Within ML-DFT-HSE06, As-site Pd (Pd<sub>As</sub>) in LaAs<sub>2</sub> (space group Cc, monoclinic) (remark: further charges may be stable) is found to have an ε(+1/0) − E<sub>v</sub> of 0.3 eV. A H interstitial defect (H<sub>i</sub>) in HfSe<sub>3</sub> (space group P2<sub>1</sub>/m, monoclinic) was studied in ML-r²SCAN+rVV10 with HSE06 band edges (remark: further charges may be stable), where its ε(+1/0) − E<sub>v</sub> equals 0.6 eV. Within ML-r²SCAN+rVV10 with HSE06 band edges, antisite S on the In sublattice (S<sub>In</sub>) in RbIn<sub>5</sub>S<sub>8</sub> (space group P2<sub>1</sub>/m, monoclinic) (remark: further charges may be stable) is found to have an ε(+1/0) − E<sub>v</sub> of 1.0 eV. Within ML-r²SCAN+rVV10 with HSE06 band edges, antisite Te on the Cd sublattice (Te<sub>Cd</sub>) in CdTe (space group P6<sub>3</sub>mc, hexagonal) (remark: further charges may be stable) is found to have an ε(+1/0) − E<sub>v</sub> of 0.4 eV. Within ML-DFT-HSE06, interstitial O in CaSiO3 (space group P-1) (remark: further charges may be stable) is found to have an ε(+1/0) − E<sub>v</sub> of 1.1 eV. Pr on Sr's site in CaSr2O3 (space group P-3m1) was studied in ML-DD-RSH-CAM (remark: further charges may be stable; 4f levels left out), where its ε(+1/0) − E<sub>v</sub> equals 6.3 eV. Within ML-DFT-HSE06, Mg-site Co (Co<sub>Mg</sub>) in SrMgAsF (space group P4/nmm, tetragonal) (remark: further charges may be stable) is found to have an ε(+1/0) − E<sub>v</sub> of 0.1 eV. Cu-site Sc (Sc<sub>Cu</sub>) in Cu<sub>2</sub>S (space group P4<sub>3</sub>2<sub>1</sub>2, tetragonal) was studied in ML-r²SCAN with HSE06 band edges (remark: further charges may be stable), where its ε(+1/0) − E<sub>v</sub> equals 1.5 eV. Within ML-DD-RSH-CAM, Ga-site Si (Si<sub>Ga</sub>) in SrGa<sub>2</sub>O<sub>4</sub> (space group P2<sub>1</sub>/c, monoclinic) (remark: further charges may be stable) is found to have an ε(+1/0) − E<sub>v</sub> of 6.6 eV. Within ML-DFT-HSE06, Ca-site Sr (Sr<sub>Ca</sub>) in CaS<sub>2</sub>O<sub>3</sub>·6H<sub>2</sub>O (space group P-1, triclinic) (remark: further charges may be stable) is found to have an ε(+1/0) − E<sub>v</sub> of 1.1 eV. O-site N (N<sub>O</sub>) in Li<sub>2</sub>Mg<sub>3</sub>TiO<sub>6</sub> (space group C2/m, monoclinic) was studied in ML-DFT-HSE06 (remark: further charges may be stable), where its ε(+1/0) − E<sub>v</sub> equals 1.2 eV. Antisite O on the F sublattice (O<sub>F</sub>) in ScOF (space group C2/m, monoclinic) was studied in ML-DFT-HSE06 (remark: further charges may be stable), where its ε(+1/0) − E<sub>v</sub> equals 0.6 eV. Interstitial S in AgScS2 (space group P-3m1) was studied in ML-DFT-HSE06 (remark: further charges may be stable), where its ε(+1/0) − E<sub>v</sub> equals 0.2 eV. N vacancy in InAl3N4 (space group Cm) was studied in ML-DFT-HSE06 (remark: further charges may be stable), where its ε(+1/0) − E<sub>v</sub> equals 3.3 eV. Nd on Ca's site in CaO (space group Fm-3m) was studied in ML-r²SCAN with HSE06 band edges (remark: further charges may be stable; 4f levels left out), where its ε(+1/0) − E<sub>v</sub> equals 5.3 eV. S vacancy in Zn4CoS5 (space group I-4) was studied in ML-DD-RSH-CAM (remark: further charges may be stable), where its ε(+1/0) − E<sub>v</sub> equals 2.0 eV. Vanadium-site Mo (Mo<sub>V</sub>) in Ba<sub>3</sub>V<sub>2</sub>O<sub>8</sub> (space group R-3m, rhombohedral) was studied in ML-r²SCAN with HSE06 band edges (remark: further charges may be stable), where its ε(+1/0) − E<sub>v</sub> equals 4.4 eV. Interstitial Cu in CdCrO4 (space group Cmcm) was studied in ML-DD-RSH-CAM (remark: further charges may be stable), where its ε(+1/0) − E<sub>v</sub> equals 3.7 eV. Se-site Cl (Cl<sub>Se</sub>) in GeSe<sub>2</sub> (space group Fdd2, orthorhombic) was studied in ML-r²SCAN+rVV10 with HSE06 band edges (remark: further charges may be stable), where its ε(+1/0) − E<sub>v</sub> equals 1.4 eV. Bi-site Ni (Ni<sub>Bi</sub>) in Bi<sub>2</sub>S<sub>3</sub> (space group Pnma, orthorhombic) was studied in ML-DFT-HSE06 (remark: further charges may be stable), where its ε(+1/0) − E<sub>v</sub> equals 0.2 eV. Within ML-DFT-HSE06, a F-site vacancy (V<sub>F</sub>) in LiSr<sub>2</sub>SiO<sub>4</sub>F (space group P2<sub>1</sub>/m, monoclinic) (remark: further charges may be stable) is found to have an ε(+1/0) − E<sub>v</sub> of 4.2 eV. The Ag self-interstitial (Ag<sub>i</sub>) in Ag<sub>2</sub>V<sub>4</sub>O<sub>11</sub> (space group C2/m, monoclinic) was studied in ML-r²SCAN with HSE06 band edges (remark: further charges may be stable), where its ε(+1/0) − E<sub>v</sub> equals 1.9 eV. Within ML-DFT-HSE06, Ba-site La (La<sub>Ba</sub>) in BaTe (space group Fm-3m, cubic) (remark: further charges may be stable) is found to have an ε(+1/0) − E<sub>v</sub> of 2.3 eV. Sn vacancy in Sn2TaO6 (space group P-3) was studied in ML-DFT-HSE06 (remark: further charges may be stable), where its ε(+1/0) − E<sub>v</sub> equals 0.5 eV.